amorphous SiO2/HfO2 interface modified by an oxide layer of 75 at.% La and 25 at.% Sc on a cation basis by ML-r2SCAN (remark: a learned potential made the glass; this method failed a lab check; the HfO2 is largely crystalline) → threshold-voltage change (ΔV_TH) -0.540 V
amorphous SiO2/HfO2 interface modified by an oxide layer of 50 at.% N and 50 at.% In on a cation basis by ML-r2SCAN (remark: a learned potential made the glass; this method failed a lab check; the HfO2 is largely crystalline) → threshold-voltage change (ΔV_TH) -0.433 V
amorphous SiO2/HfO2 gate stack with 3.6×10¹⁴ cations/cm² in its 50% Lu–50% Sr oxide dipole layer by ML-r2SCAN (remark: a learned potential made the glass; this method failed a lab check; the HfO2 is largely crystalline) → threshold-voltage change (ΔV_TH) -0.751 V
amorphous SiO2/HfO2 gate stack with 10.9×10¹⁴ cations/cm² in its 50% Nd–50% La oxide dipole layer by ML-r2SCAN (remark: a learned potential made the glass; this method failed a lab check; the HfO2 is largely crystalline) → threshold-voltage change (ΔV_TH) -0.621 V
amorphous SiO2/HfO2 interface modified by an oxide layer of 75 at.% Ag and 25 at.% Mg on a cation basis by ML-r2SCAN (remark: a learned potential made the glass; this method failed a lab check; the HfO2 is largely crystalline) → threshold-voltage change (ΔV_TH) -0.859 V
amorphous SiO2/HfO2 interface modified by an oxide layer of 75 at.% Ho and 25 at.% Al on a cation basis by ML-r2SCAN (remark: a learned potential made the glass; this method failed a lab check; the HfO2 is largely crystalline) → threshold-voltage change (ΔV_TH) -0.263 V
amorphous SiO2/HfO2 interface modified by an oxide layer of 75 at.% Tb and 25 at.% Ga on a cation basis by ML-r2SCAN (remark: a learned potential made the glass; this method failed a lab check; the HfO2 is largely crystalline) → threshold-voltage change (ΔV_TH) -0.321 V
amorphous SiO2/HfO2 interface modified by an oxide layer of 75 at.% Th and 25 at.% Sc on a cation basis by ML-r2SCAN (remark: a learned potential made the glass; this method failed a lab check; the HfO2 is largely crystalline) → threshold-voltage change (ΔV_TH) -0.336 V
amorphous SiO2/HfO2 with an oxide layer of 75% Te and 25% Zr by ML-r2SCAN (remark: a learned potential made the glass; this method failed a lab check; the HfO2 is largely crystalline) → threshold-voltage change (ΔV_TH) -0.718 V
amorphous SiO2/HfO2 interface modified by an oxide layer of 50 at.% Mo and 50 at.% Zr on a cation basis by ML-r2SCAN (remark: a learned potential made the glass; this method failed a lab check; the HfO2 is largely crystalline) → threshold-voltage change (ΔV_TH) -0.177 V
amorphous SiO2/HfO2 interface modified by an oxide layer of 75 at.% Dy and 25 at.% Sm on a cation basis by ML-r2SCAN (remark: a learned potential made the glass; this method failed a lab check; the HfO2 is largely crystalline) → threshold-voltage change (ΔV_TH) -0.415 V
amorphous SiO2/HfO2 interface modified by an oxide layer of 75 at.% Sr and 25 at.% V on a cation basis by ML-r2SCAN (remark: a learned potential made the glass; this method failed a lab check; the HfO2 is largely crystalline) → threshold-voltage change (ΔV_TH) -0.917 V
stack with Cs oxide between amorphous SiO2 and amorphous HfO2 at a coverage of 3.6×10¹⁴ cations/cm² by ML-r2SCAN (remark: a learned potential made the glass; this method failed a lab check; the HfO2 is largely crystalline) → threshold-voltage change (ΔV_TH) -2.185 V
amorphous SiO2/HfO2 interface modified by an oxide layer of 75 at.% Ba and 25 at.% Sn on a cation basis by ML-r2SCAN (remark: a learned potential made the glass; this method failed a lab check; the HfO2 is largely crystalline) → threshold-voltage change (ΔV_TH) -1.099 V
amorphous SiO2/HfO2 interface modified by an oxide layer of 75 at.% Pm and 25 at.% Gd on a cation basis by ML-r2SCAN (remark: a learned potential made the glass; this method failed a lab check; the HfO2 is largely crystalline) → threshold-voltage change (ΔV_TH) -0.532 V
amorphous SiO2/HfO2 interface modified by an oxide layer of 75 at.% Eu and 25 at.% Ge on a cation basis by ML-r2SCAN (remark: a learned potential made the glass; this method failed a lab check; the HfO2 is largely crystalline) → threshold-voltage change (ΔV_TH) -0.363 V
amorphous SiO2/HfO2 gate stack with 10.9×10¹⁴ cations/cm² in its 50% Rb–50% Nb oxide dipole layer by ML-r2SCAN (remark: a learned potential made the glass; this method failed a lab check; the HfO2 is largely crystalline) → threshold-voltage change (ΔV_TH) -1.219 V
amorphous SiO2/HfO2 interface modified by an oxide layer of 50 at.% B and 50 at.% Ge on a cation basis by ML-r2SCAN (remark: a learned potential made the glass; this method failed a lab check; the HfO2 is largely crystalline) → threshold-voltage change (ΔV_TH) -0.146 V
amorphous SiO2/HfO2 with an oxide layer of 50% Ge and 50% Y by ML-r2SCAN (remark: a learned potential made the glass; this method failed a lab check; the HfO2 is largely crystalline) → threshold-voltage change (ΔV_TH) -0.190 V
amorphous SiO2/HfO2 interface modified by an oxide layer of 75 at.% Ho and 25 at.% Be on a cation basis by ML-r2SCAN (remark: a learned potential made the glass; this method failed a lab check; the HfO2 is largely crystalline) → threshold-voltage change (ΔV_TH) -0.279 V
amorphous SiO2/HfO2 interface modified by an oxide layer of 75 at.% Sc and 25 at.% In on a cation basis by ML-r2SCAN (remark: a learned potential made the glass; this method failed a lab check; the HfO2 is largely crystalline) → threshold-voltage change (ΔV_TH) -0.115 V
amorphous SiO2/HfO2 with an oxide layer of 50% P and 50% Nb, at 10.9×10¹⁴ cations/cm² by ML-r2SCAN (remark: a learned potential made the glass; this method failed a lab check; the HfO2 is largely crystalline) → threshold-voltage change (ΔV_TH) -0.392 V
amorphous SiO2/HfO2 with an oxide layer of 50% Be and 50% W by ML-r2SCAN (remark: a learned potential made the glass; this method failed a lab check; the HfO2 is largely crystalline) → threshold-voltage change (ΔV_TH) 0.010 V
amorphous SiO2/HfO2 with an oxide layer of 75% Mo and 25% Sn by ML-r2SCAN (remark: a learned potential made the glass; this method failed a lab check; the HfO2 is largely crystalline) → threshold-voltage change (ΔV_TH) -0.230 V